Output of a DFT surrogate (not simulated directly):

TlV on amorphous HfO2 | ML-r²SCAN (remark: a learned potential made the glass) | unrelaxed W$_{sep}$ 0.58 J/m^2
Ag3Os2ZnB4 (P4/mmm), (001) surface | an ML model of the study of adsorption in HSE06+D4 (starting from r2SCAN+rVV10's structures) | ΔE$_{ads}$(CO) at the HSE06-D4 level -0.55 eV
Ge$_7$TiO$_{16}$ (P-42$_1$m), (100) facet | ML-r²SCAN | surface energy per unit area 1.13 J/m^2
YPd$_3$Al$_2$ (Imma), (112) facet | ML-r2SCAN+rVV10 | surface energy per unit area 1.76 J/m^2
PdPS$_3$ in bilayer form | ML-r2SCAN+rVV10 (remark: this method failed a lab check) | ideal work of separation 0.276 J/m^2
Li$_4$SbAsIrRuO$_{12}$ (Pc), (010) facet | ML-r²SCAN | E$_{vac}$ − E$_{VBM}$ 5.98 eV
a-Zr–Al–W–Zn–O (18.6 at.% Zr, 7.6 at.% Al, 4.5 at.% W, 3.8 at.% Zn and 65.6 at.% O) | ML-r2SCAN+rVV10 (remark: a learned potential made the glass) | gravimetric density 5.37 g/cm^3
Zr$_{0.8}$Si$_{0.2}$S$_{1.71}$N$_{0.19}$/gallium nitride | ML-r2SCAN with hybrid band edges (remark: a learned potential made the glass; this method failed a lab check) | conduction band discontinuity (Zr$_{0.8}$Si$_{0.2}$S$_{1.71}$N$_{0.19}$ relative to GaN) 0.88 eV
a-GeSiS (atomic ratio Ge:Si:S = 25:18:57) | ML-r2SCAN+D3 (remark: a learned potential made the glass) | energy of formation -0.40 eV per atom
PdCo$_2$Se$_4$ (C2/m), neutral missing selenium atom, in the selenium-rich limit | ML-r2SCAN+rVV10 | formation energy 1.71 eV
α-NaFeO2-type potassium bismuth sulfide, bismuth antisite on the potassium site, at the chemical potential limit most favorable to the defect | ML-r2SCAN+rVV10 with HSE06 band edges (remark: further charges may be stable) | formation energy (E$_F$ = E$_g$/2) -0.63 eV
quicklime (Fm-3m), oxygen self-interstitial | ML-HSE06 (remark: further charges may be stable) | donor level (+1/0) above E$_v$ 0.26 eV